Estimated by a model fitted to DFT

According to estimated HSE06, N on Ge's site next to interstitial Li in α-Ge has a binding energy of the neutral pair of 1.35 eV.